According to ML-r2SCAN meta-GGA, MnCo₁₄As (P4/mmm, #123) has a predicted band gap of 0.0 eV.
At the ML-r2SCAN+rVV10 level, a-Ba₀.₅₁Nb₀.₄₉O₁.₇₄ (remark: a learned potential made the glass) shows a Young modulus of 46 GPa.
At the ML-r2SCAN+U level, Cd₂In₂O₇ (I4₁/amd, #141) shows a me* of 0.5 m₀.
At the ML-r2SCAN+rVV10 with HSE06 band edges level, R3̄m NaInS₂ (101̄4) covered by Fm3̄m Al (100) (remark: this method failed a lab check) shows an electron barrier height of 0.4 eV.
According to ML-r2SCAN+rVV10 with HSE06 band edges, the Pt (111)/ML ZrS₃ contact (remark: this method failed a lab check) has an electron barrier height of 0.3 eV.
According to ML-r2SCAN+rVV10, monolayer HfS2 on Ca2N has a work of separation without relaxation of 2.1 J/m^2.
According to ML-r2SCAN meta-GGA, Hf₂NbCo₂(201) surface (P4/mbm, #127) has a WF of 4.1 eV.
At the ML-r2SCAN+rVV10 level, Rh(111) on VB(111) (CrB structure) (remark: this method failed a lab check) shows a work of separation W_sep of 5.3 J/m^2.
At the ML-r2SCAN meta-GGA level, In₂RuIr₅ (Amm2, #38) shows an ωp of 3.9 eV.
According to ML-HSE06 + spin-orbit coupling, the GaAs₁₋ₓSbₓ (x = 0.5)–In₀.₃₇₅Al₀.₁₈₇₅Ga₀.₄₃₇₅Sb heterointerface on GaSb(001) (remark: this method failed a lab check) has a band offset CBM(In₀.₃₇₅Al₀.₁₈₇₅Ga₀.₄₃₇₅Sb) − CBM(GaAs₀.₅Sb₀.₅) of 0.5 eV.
At the ML-PBEsol+U level, Sc6AsRhO12 (P63mc) shows a static relative permittivity of 20.
At the ML-r2SCAN+rVV10 level, Sn (100) bonded to SiC (112̄0) (4H structure) (remark: this method failed a lab check) shows a work of separation W_sep of 1.6 J/m^2.
According to ML-r2SCAN meta-GGA, La₄Al₁₂InIr₁₀ (C222, #21) has a ΔEf of -0.9 eV atom⁻¹.
At the ML-r2SCAN with HSE06's shift level, a-Zr₀.₅₁La₀.₃₅Al₀.₁₄O₁.₇₅ (remark: a learned potential made the glass; this method failed a lab check) shows a predicted optical band gap (Tauc) of 5.3 eV.
At the ML-r2SCAN and HSE06 level, MgAlF₅ (Immm, #71) shows a static relative permittivity of 5.3.
According to ML-r2SCAN+rVV10, TlAg2GaF6 (P-1) has a mh of 7 m₀.
According to ML-r2SCAN+rVV10, the TaSe₂/ML SnS₂ contact has a work of separation without relaxation of 0.2 J/m^2.
According to ML-r2SCAN meta-GGA, a-Mg₀.₃₈Y₀.₃₄Si₀.₂₈O₁.₄₅ (remark: a learned potential made the glass) has a predicted E_gap (incl. tail states) of 4.3 eV.
At the ML-r2SCAN+rVV10 level, Sr₅Ta₄InN₉ (I4̄m2, #119) shows a ΔEf of -1.3 eV atom⁻¹.
According to an ML model of a dielectric-dependent hybrid + spin-orbit coupling, the β-AlGaO₃–β-(InₓGa₁₋ₓ)₂O₃ (x = 0.125) heterointerface on β-Al₀.₅Ga₁.₅O₃(010) (remark: this method failed a lab check) has a band offset CBM(β-In₀.₂₅Ga₁.₇₅O₃) − CBM(β-AlGaO₃) of -1.4 eV.
According to ML-r2SCAN meta-GGA, Y₅Hf₅AlInTe₂ (P4/mmm, #123) has an intrinsic resistivity at 300 K of 64 uOhm cm.
At the ML-r2SCAN meta-GGA level, SrCa₁₁ (P4/mmm, #123) shows an intrinsic resistivity at 300 K of 14 uOhm cm.
At the ML-HSE06 hybrid DFT level, In₁₅BiGa₁₆O₄₈ (R32, #155) shows a predicted band gap of 2.7 eV.
According to ML-r2SCAN meta-GGA, TiCuGe4 (P4/mcc) has a predicted band gap of 0.0 eV.
According to ML-r2SCAN meta-GGA, AgBSe₂ (I4̄2d, #122) (temperature: 300) has a mean κ_lat at 300 K with no phonon–isotope scattering (r2SCAN phonon BTE) of 1.2 W/m·K.
According to ML-r2SCAN meta-GGA, amorphous Ni₀.₆₁Y₀.₂₅Mo₀.₁₄ alloy (remark: a learned potential made the glass) has a density (d) of 7.5 g/cc.
According to ML-r2SCAN+rVV10, the WSi₂ (110)/ML MoSi₂N₄ contact has a work of separation without relaxation of 0.4 J/m^2.
According to ML-r2SCAN meta-GGA, the (110) surface of Sr9Dy2AlSi13 (Pmn21) has a r2SCAN Ead(CO) of -1.2 eV.
At the ML-r2SCAN meta-GGA level, CaGe₆Ga₂(102) surface (P4/mmm, #123) shows a WF of 4.2 eV.
According to ML-HSE06 hybrid DFT, MgZn2Se3 (Cmc21) has a predicted band gap of 2.9 eV.
At the ML-r2SCAN+U level, BaCuInBr₇ (C2/c, #15) shows a bulk elastic modulus of 16 GPa.
At the ML-r2SCAN meta-GGA level, SrIn3 (P63/mmc) shows a modulus of rigidity of 13 GPa.